Properties predicted by machine learning for possibly hypothetical materials (not calculations).

[ML-r²SCAN] Co2GaSn3 (space group C2221): bulk modulus = 108 GPa
[ML-r2SCAN+U] Cd2MnO4 (space group Pbam): bulk modulus = 163 GPa
[ML-r2SCAN+rVV10] Ba8PtZn2 (space group C2/m): bulk modulus = 12 GPa
[ML-r²SCAN] trigonal La7Mn7FeSi3N14 (space group P-3m1): bulk modulus = 135 GPa
[ML-r²SCAN] trigonal MgPtF6 (space group P312): bulk modulus = 57 GPa
[ML-r²SCAN] trigonal Cr2RuNi9 (space group P-3c1): bulk modulus = 208 GPa
[ML-r2SCAN+rVV10] orthorhombic Sc5Se7 (space group Pmma): bulk modulus = 72 GPa
[ML-r²SCAN] RaTiSi2Bi2O11 (space group C2): bulk modulus = 95 GPa
[ML-r2SCAN+U] monoclinic TlBa2FeO5 (space group C2/c): bulk modulus = 87 GPa
[ML-r²SCAN] monoclinic MgTi2Bi3IrO10 (space group Cm): bulk modulus = 101 GPa
[ML-r²SCAN] orthorhombic IrCuZn2 (space group Cmmm): bulk modulus = 182 GPa
[ML-r2SCAN+rVV10] orthorhombic Tl2CuMnS4 (space group Fddd): bulk modulus = 29 GPa
[ML-r²SCAN] tetragonal YSr2Co3 (space group P4/mmm): bulk modulus = 39 GPa
[ML-r²SCAN] triclinic KRbCaTi2O6 (space group P-1): bulk modulus = 53 GPa
[ML-r²SCAN] Ca2ZrPd2Zn (space group Ibam): bulk modulus = 60 GPa
[ML-r²SCAN] orthorhombic Cd6In3Ag2Sn15Au12 (space group Immm): bulk modulus = 72 GPa